Machine-learning estimates, not calculations

| Compound | Space group | Case | Functional | Migration barrier [eV] |
|---|---|---|---|---|
| SiC | F-43m | Mn migration by the interstitial mechanism, 3C, charge 0 | estimated r2SCAN | 2.13 |